# Surrogate-model predictions (not first-principles results)

[ML-r²SCAN with HSE06 band edges] Ru2B3/AlGaN2 (0001) interface (remark: this method failed a lab check): n-type Schottky barrier = 2.12 eV
[ML-r²SCAN+rVV10 with HSE06 band edges] film of tetragonal HgCdTe2 (100) [zincblende (110)] on tetragonal magnesium fluoride (110): valence band step from MgF2 to HgCdTe2 = 5.91 eV
[ML-r²SCAN+rVV10 with HSE06 band edges] monoclinic Ni3Sn4 (001) contact on tetragonal copper aluminum disulfide (101) (remark: this method failed a lab check): n-type Schottky barrier = 1.81 eV
[ML-r²SCAN with HSE06 band edges] α-Li2O, cobalt-for-lithium substitution (remark: further charges may be stable): (0/1-) acceptor level above the valence band = 5.80 eV